orthorhombic In1 Li1 S1 Se1 [I2_12_12_1] | ML-HSE06 | high-frequency dielectric constant 4.9
orthorhombic Al4 N6 Sc1 Y1 [Cmc2_1] | ML-r2SCAN | high-frequency dielectric constant 5.2
rhombohedral Bi1 Cd1 Ge2 H3 K2 [R3] | ML-HSE06 | high-frequency dielectric constant 7.9
Li3AsO4 [P2] | ML-r2SCAN | high-frequency dielectric constant 2.7